# Neural-network predictions for materials that may not exist

## orthorhombic CsIn2Br3 (space group Pmc21, orthorhombic)
ML-r²SCAN+rVV10 results
electron effective mass: 0.51 m_0

## NiTe2/PtSe2 monolayer contact
ML-r²SCAN+rVV10 with HSE06 band edges results
remark: this method failed a lab check
n-type SBH: 0.68 eV

## hexagonal Ba3AgIn3Sn2 (space group P-62m, hexagonal)
ML-r²SCAN results
K_0: 36.2 GPa

## junction between β-Ga1.75In0.25O3 and β-AlGa0.75In0.25O3 on β-In2O3(001)
an ML model of a dielectric-dependent hybrid + SOC results
remark: this method failed a lab check
barrier height for holes going from β-In0.25Ga1.75O3 to β-AlIn0.25Ga0.75O3: 0.16 eV

## NiZr2N2 (space group I4/mmm), (001) surface
ML-r²SCAN results
r²SCAN adsorption energy of H: 0.09 eV

## I41md TaAs(101) on P-3m1 HfS2(0001)
ML-r²SCAN+rVV10 results
remark: this method failed a lab check
work of separation: 0.72 J m⁻²

## rhombohedral MgPbO3 (space group R-3, rhombohedral)
ML-r²SCANh results
formation energy per atom: -1.74 eV/atom

## In0.5625Ga0.4375P/Al0.6875Ga0.3125As0.875P0.125 on GaAs(001)
ML-HSE06 + SOC results
remark: this method failed a lab check
barrier height for holes going from In0.5625Ga0.4375P to Al0.6875Ga0.3125As0.875P0.125: -0.03 eV

## cubic Mo3Os2GaC (space group Fd-3m, cubic)
ML-GGA-PBEsol results
shear modulus G: 133 GPa

## tetragonal ScZr2Ga9 (space group P4/mmm, tetragonal)
ML-r²SCAN results
Drude plasma energy ħΩ_p: 6.35 eV

## orthorhombic PdS2O5 (space group Cmcm, orthorhombic), T/K = 300
ML-r²SCAN results
κ_lat without phonon-isotope scattering: 3.3 W m⁻¹ K⁻¹

## WB2 on Ga2AsP(001)
ML-r²SCAN with HSE06 band edges results
remark: this method failed a lab check
n-type SBH: 0.95 eV